To the reader: each result here is what a machine-learned model estimates the named functional would give, not a calculation or measurement. Some random noise has been added.

Next is the TiN(001)/rock salt-type MgO(110) interface with 5.4 atoms/nm² of Cr (remark: not checked against measurements), where ML-predicted r2SCAN puts the work of separation after relaxation at about 1.6 J/m2.
Result for W(110) on B-ended W2B(001) (CuAl2 structure) with 4.9e14 atoms/cm² of S between them (remark: this method has passed no lab check, and failed one on pairs that react), ML-predicted r2SCAN+rVV10 level, separation energy per unit area (after relaxation, impurity kept on the side that minimizes the energy): about 1.29 J/m².
Here the work of separation (relaxed separated slabs minus the joined interface, per unit area, with the impurity on its preferred side) for the Bi(0001)/matlockite-type BiOCl(001) interface with 7.4e14 Cl atoms per square centimetre (remark: not checked against measurements) is given by ML-predicted r2SCAN as about 0.18 J/m².
Checked the ML-predicted r2SCAN+rVV10 work of separation (relaxed, with the impurity staying on whichever surface gives the lower energy) for a layer of Re(0001) on a substrate of baddeleyite-type ZrO2(-111) with S impurities at 1.4e15 cm⁻² sandwiched between them (remark: this method failed a lab check: a work of adhesion's change between two substrates) and got 0.5 J/m2.
The ML-predicted r2SCAN+rVV10 data give the relaxed separation work for an overlayer of Rh(111) on corundum-type Al2O3(0001) with 1.3e15 S atoms per square centimetre at the buried interface (remark: this method failed a lab check: a work of adhesion's change between two substrates) as 0.6 J/m².
Within the ML-predicted r2SCAN approximation, the separation energy per unit area (after relaxation, impurity kept on the side that minimizes the energy) for the Ni(111)/β-silicon nitride-type Si3N4(0001) interface with 1.2e15 atoms/cm² of P (remark: not checked against measurements) takes the value 1.18 J/m².
If you need the separation energy per unit area (after relaxation, impurity kept on the side that minimizes the energy) for the Au(111)-on-Sr-ended orthorhombic perovskite-type SrHfO3(101) interface carrying H impurities at 8.3e14 cm⁻² (remark: this method failed a lab check: a work of adhesion's change between two substrates), ML-predicted r2SCAN+rVV10 gives 1.2 J/m2.
Estimated relaxed separation work for TiN(001) bonded to fluorite-type NiSi2(110) with P at 0.11 monolayer coverage in between (remark: not checked against measurements) (ML-predicted r2SCAN): about 0.45 J/m².
The ML-predicted r2SCAN+rVV10 prediction for the relaxed film-substrate work of separation of Au(001) on FeB-type TiSi(110) with an amount of Ti equivalent to 1.00 ML between them (remark: this method has passed no lab check, and failed one on pairs that react) is 3.01 J/m².
The work of separation after relaxation that ML-predicted r2SCAN assigns to Ag(001) on Ti2N(101) (anti-rutile structure) with 4.1 atoms of C per square nanometre between them (remark: not checked against measurements) is 2.07 J/m².
Turning to the interface between Pb(001) and N-ended antiperovskite-type Ti3AlN(001) containing 5.2e14 B atoms per square centimetre (remark: this method has passed no lab check, and failed one on pairs that react), the ML-predicted r2SCAN+rVV10 relaxed separation work (lower of the values for leaving the impurity on the film or on the substrate) amounts to 0.9 J/m².
For the relaxed work of separation (impurity left on the energetically preferred surface) of monoclinic tungsten trioxide-type WO3(010) coated with Pt(111), with Cl at 5.4 atoms per nm² at the boundary (remark: not checked against measurements), ML-predicted r2SCAN yields 0.1 J/m².
For the interfacial work of separation of Mo(110) on C-ended ζ-Fe2N-type W2C(110) with B at 6.3 atoms per nm² where the two meet (remark: not checked against measurements), ML-predicted r2SCAN yields 3.43 J/m².
Density functional theory with ML-predicted r2SCAN+rVV10 puts the work of separation (relaxed separated slabs minus the joined interface, per unit area, with the impurity on its preferred side) for Pt(111) on La-ended X1 oxyorthosilicate-type La2SiO5(010) with 4.8 Cl atoms per square nanometre trapped beneath the film (remark: this method failed a lab check: a work of adhesion's change between two substrates) at 0.60 J/m2.
Within the ML-predicted r2SCAN approximation, the relaxed work of adhesion for TiN(001) on LaAlO3(11-20) (rhombohedral perovskite structure) with an amount of N equivalent to 0.44 ML where the two meet (remark: not checked against measurements) takes the value about 0.11 J/m2.
We report the ML-predicted r2SCAN+rVV10 interfacial work of separation for an overlayer of Os(0001) on B-ended aluminium diboride-type TiB2(0001) with F impurities at 7.2e14 cm⁻² at the buried interface (remark: this method has passed no lab check, and failed one on pairs that react) as about 1.19 J/m².
System: a film of Fe(110) on rutile-type ZnF2(110) with 9.7e14 atoms/cm² of B at the interface (remark: this method failed a lab check: a work of adhesion's change between two substrates); functional: ML-predicted r2SCAN+rVV10; film-substrate work of separation (including relaxation, with the impurity remaining on the surface where it is more stable): 0.43 J/m².
We consider the interface between Nb(110) and YF3(010) (β-YF3 structure) containing C at an areal density of 10.8 nm^-2 (remark: not checked against measurements), for which the ML-predicted r2SCAN interfacial work of separation (both surfaces relaxed, impurity retained by the one that binds it more strongly) is about 0.5 J/m².
